Estimates for ideal, clean interfaces

[estimated r2SCAN+rVV10] Bi(0001) on W2B(101) (CuAl2 structure) (remark: this method has passed no lab check, and failed one on pairs that react): work of separation = 1.88 J/m^2
[estimated r2SCAN+rVV10] V2GaC(0001) [P63/mmc]/Sr2NBr(0001) [R-3m] (remark: this method failed a lab check: work of separation): work of separation = 0.89 J/m^2
[estimated r2SCAN+rVV10] NiB(010) [Cmcm]/NdZn(100) [Pm-3m]: work of separation = 2.77 J/m^2
[estimated r2SCAN+rVV10] ThTe(110) [Pm-3m]/Mo5Ge3(101) [I4/mcm]: work of separation = 2.56 J/m^2
[estimated r2SCAN+rVV10] P63/mmc Sr(0001) on Fm-3m ZrO2(111) (remark: this method failed a lab check: work of separation): work of separation = 0.9 J/m^2
[estimated r2SCAN+rVV10] Im-3m Cs(110) on Pnma LaYO3(001) (remark: this method failed a lab check: work of separation): work of separation = 0.3 J/m^2
[estimated r2SCAN+rVV10] LaCu2(10-10) [P6/mmm]/Li(110) [Im-3m]: work of separation = 1.9 J/m^2
[estimated r2SCAN+rVV10] Au(100) [Fm-3m]/Cu3Al(021) [Pmmn]: work of separation = 2.77 J/m^2
[estimated r2SCAN+rVV10] Rh(100) [Fm-3m]/KLaTe2(11-20) [R-3m] (remark: this method failed a lab check: work of separation): work of separation = 1.96 J/m^2
[estimated r2SCAN+rVV10] VH2(111) [Fm-3m]/Ti2C(111) [Fd-3m]: work of separation = 4.49 J/m^2
[estimated r2SCAN+rVV10] Pbam Ca2SnO4(101) on F-43m CdTe(100): work of separation = 0.68 J/m^2
[estimated r2SCAN+rVV10] Fm-3m Pb(111) on Pnnm FeP2(010) (remark: this method failed a lab check: work of separation): work of separation = 1.23 J/m^2
[estimated r2SCAN+rVV10] Fm-3m PbS(111) on Fm-3m LiI(111): work of separation = 0.76 J/m^2
[estimated r2SCAN+rVV10] CuZn(110) on a polar orthorhombic hafnia-structured HfO2(100) substrate (remark: this method failed a lab check: a work of adhesion's change between two substrates): work of separation = 0.96 J/m^2
[estimated r2SCAN+rVV10] Cd(0001) on a 4H-structured SiC(10−10) substrate (remark: this method failed its lab check): work of separation = 1.75 J/m^2
[estimated r2SCAN+rVV10] Fm-3m LiBr(100) on Cmm2 V2MoO8(010): work of separation = 0.4 J/m^2